Sr4Mg6(O2)(PO4)6 (space group P-1) by ML-HSE06 => estimated electronic band gap 4.28 eV
Ta4BaTe4 (space group Pbam), neutral V_Ba defect, barium-rich environment by ML-r²SCAN+rVV10 => defect formation energy 3.40 eV
R-3m SnSb2Te4 (0001)/I41/amd CaCrO4 (100) heterojunction by ML-r²SCAN+rVV10 with HSE06 band edges => barrier height for holes going from SnSb2Te4 to CaCrO4 3.38 eV
LuMgCo8Ni2 (space group Cmm2) by ML-r2SCAN => ωp 4.01 eV